Surrogate-model predictions

| formula | functional | remark | work of separation [J/m²] |
|---|---|---|---|
| P2/c GdTaO4(001) on Pbcm TlF(100) | ML-estimated r²SCAN+rVV10 | - | 0.45 |
| erbium(0001) on nickel monoboride (111) | ML-estimated r²SCAN+rVV10 | - | 3.8 |
| beryllium(0001) on bismuth(0001) | ML-estimated r²SCAN+rVV10 | - | 0.74 |
| aluminum(100) on SrTl(110) | ML-estimated r²SCAN+rVV10 | - | 1.53 |
| Fm-3m NaCl(100) on Cmme Pb2OClF(010) | ML-estimated r²SCAN+rVV10 | - | 0.28 |
| Immm CsO(010) on P63/mmc BN(0001) | ML-estimated r²SCAN+rVV10 | - | 0.32 |
| vanadium(110) on Ba2ZnBi2(110) | ML-estimated r²SCAN+rVV10 | this method failed a lab check: work of separation | 1.32 |
| trimolybdenum silicide (100) on magnesium tungstate (010) | ML-estimated r²SCAN+rVV10 | this method failed a lab check: work of separation | 1.28 |
| P6/mmm TiB2(10-11) on Fm-3m Ag(110) | ML-estimated r²SCAN+rVV10 | - | 2.16 |
| CuPd(110) on a Pd-ended delafossite-structured PdCoO2(0001) substrate | ML-estimated r²SCAN+rVV10 | this method has passed no lab check, and failed one on pairs that react | 4.18 |
| Bi2In4S9(100) on lithium fluoride (100) | ML-estimated r²SCAN+rVV10 | - | 0.17 |
| gallium borate (10-14) on rubidium chloride (100) | ML-estimated r²SCAN+rVV10 | - | 0.42 |
| rhenium(0001) on PrMg(100) | ML-estimated r²SCAN+rVV10 | - | 3.13 |
| gallium antimonide (110) on Sr2In2O5(100) | ML-estimated r²SCAN+rVV10 | - | 1.81 |
| P63/mcm Sc5Ge3(10-10) on Pnma BiCuS2(001) | ML-estimated r²SCAN+rVV10 | this method failed a lab check: work of separation | 3.12 |
| Ta3B2(111) on tantalum nitride (10-11) [P-62m] | ML-estimated r²SCAN+rVV10 | - | 3.97 |